monoclinic MnCuTeO$_5$F in C2 by ML-r²SCAN+U+rVV10 (remark: without LO-TO splitting) => top zone-centre optical mode 754 1/cm
orthorhombic Ru$_2$NbTi in Cmmm by ML-r2SCAN meta-GGA => predicted E$_{gap}$ 0.0 eV
(211) orthorhombic Mg$_2$S surface in Ibam by ML-r2SCAN meta-GGA => electron work function 3.3 eV
P6$_3$/mmc Zr(10$\bar{1}$1)/C2/m NbSb$_2$(20$\bar{1}$) junction by ML-r²SCAN+rVV10 (remark: this method failed a lab check) => work of interfacial separation 3.0 J m⁻²
tetragonal Ba$_6$Si$_5$Sb$_2$Te$_{17}$ in P$\bar{4}$m2 by ML-r2SCAN meta-GGA => average lattice thermal conductivity κ$_L$ at 300 K without isotope scattering (Boltzmann transport equation, r2SCAN) 0.4 W/m-K
orthorhombic Al$_2$ThGeAs$_2$S$_{12}$ in Ibca by ML-r²SCAN+rVV10 => shear modulus of elasticity 18 GPa
amorphous Si62Co23Ga15 oxide by ML-r²SCAN+rVV10 (remark: a learned potential made the glass) => density 2.9 g/cc
CoSn$_2$ contact on diamond(110) by ML-r2SCAN meta-GGA => interfacial energy per unit area (γ$_{int}$) 4.0 J m⁻²